Surrogate-model predictions

{"compound": "hexagonal La2O3", "space_group": "P-3m1", "system": "Sn-on-La substitution and Zn occupying one La site on neighbouring sites", "method": "surrogate HSE06", "remark": "shallow levels aren't counted", "distance of the -4/-6 level below the conduction band [eV]": 0.07}
{"compound": "Al2O3", "system": "Ta on Al moving with a neighbouring V_Al [-1], θ-phase", "method": "estimated r2SCAN", "diffusion barrier [eV]": 2.86}
{"compound": "2H-WSe2", "space_group": "P63/mmc", "system": "S on Se's site next to interstitial H", "method": "ML-predicted HSE06", "remark": "shallow levels aren't counted", "+1/0 level, VBM-referenced [eV]": 1.34}
{"compound": "tetragonal SrTiO3", "space_group": "I4/mcm", "system": "nearest-neighbor pair of a Cr interstitial and a Mn_Sr substitution", "method": "ML-predicted HSE06", "stabilization energy of the pair in Mn_Sr(-1) + Cr_i(+1) → Mn_Sr–Cr_i(0) [eV]": 0.98}
{"compound": "rhombohedral LaAlO3", "system": "Ta_La-W_Al pair", "method": "surrogate HSE06", "binding energy (positive if they attract) (Ta_La(-1) + W_Al(-1) → Ta_La–W_Al(-2)) [eV]": 1.03}
{"compound": "polar orthorhombic HfO2", "system": "complex of Sc on the Hf sublattice and Cu at an interstitial site at nearest-neighbour separation", "method": "ML-HSE06", "remark": "shallow levels aren't counted", "(+2/+1) level measured from the valence band maximum [eV]": 0.75}
{"compound": "Hf0.5Zr0.5O2 in hafnia's polar orthorhombic form, with Hf and Zr in alternate (001) planes", "system": "Zr interstitial immediately neighbouring substitutional Zn on the Zr site", "method": "ML-HSE06", "remark": "shallow levels aren't counted", "-2/-3 ionization level above the VBM [eV]": 5.31}
{"compound": "monoclinic ZrO2", "system": "nearest-neighbour configuration of P substituting for O and the H interstitial", "method": "ML-predicted HSE06", "reaction energy gain for P_O(-1) + H_i(+1) → P_O–H_i(0) [eV]": 0.96}
{"compound": "4H-SiC", "space_group": "P63mc", "system": "complex of zinc on the carbon site and interstitial nickel", "method": "ML-estimated HSE06", "remark": "shallow levels aren't counted", "(+2/+1) level measured from the valence band maximum [eV]": 0.31}
{"compound": "wurtzite AlN", "space_group": "P63mc", "system": "S on N's site next to interstitial Be", "method": "surrogate HSE06", "defect-pair binding energy for S_N(+1) + Be_i(0) → S_N–Be_i(+1) [eV]": 0.34}
{"compound": "bulk hexagonal BN", "system": "complex of a C atom occupying a N site and Si substituting for B", "method": "ML-predicted HSE06", "remark": "shallow levels aren't counted", "E(0/-1) − E_VBM [eV]": 4.93}
{"compound": "hafnon, HfSiO4", "system": "Ag_Hf-La_Hf complex", "method": "ML-HSE06", "remark": "shallow levels aren't counted", "transition level above valence band (-2/-3) [eV]": 2.06}